Estimates, from a fitted model

# ML-estimated indentation hardness [GPa]; ML-estimated incompressibility [gigapascals]
Hf-Ni-Sn compound Hf$_{1.92}$Ni$_{2}$Sn$_{1.08}$ [P4$_{2}$/mnm, tetragonal] is 10 158
Zn-Rh-Ru-Ga compound ZnRh$_{4}$RuGa$_{2}$ is 5.3 219
strontium scandium copper oxide SrScCuO$_{3}$ is 6.5 117
AlGaS3 is 4.7 43.7
Zr-Ga compound ZrGa$_{12}$ is 3.0 70
hafnium nickel antimonide HfNi$_{2}$Sb is 5.3 155
titanium vanadium carbide Ti$_{0.19}$V$_{0.81}$C [Fm$\bar{3}$m, cubic] is 35 273
Zr-Ta-Nb compound ZrTaNb is 3.2 139
HfZrTiVAs is 7.0 124
Li$_{2}$N$_{8}$O$_{7}$ is 0.79 16.9
Pt5P2 is 4.3 218
NbRe2 is 10 319